Rough figures, taken from calculations and perturbed at random

At the approximate HSE06 level, the Sn_Hf–Ca_Hf complex in monoclinic HfO2 shows a binding energy of the complex (Ca_Hf[2-] + Sn_Hf[0] -> (Ca_Hf-Sn_Hf)[2-], energy released on pairing) of 0.41 eV.

At the approximate HSE06 level, the La_Al–Ca_Al complex in alpha-Al2O3 shows a binding energy of the complex (neutral pair from neutral constituents, energy released on pairing) of 0.8 eV.

At the approximate HSE06 level, the V_Ga–Sn_Ga complex in GaN shows a binding energy of the complex (EF at midgap, energy released on pairing) of 0.94 eV.

According to approximate HSE06, the H_i–P_S complex in 2H-MoS2 (#194) has a binding energy of the complex (P_S[-] + H_i[+] -> (P_S-H_i)[0], energy released on pairing) of 1.86 eV.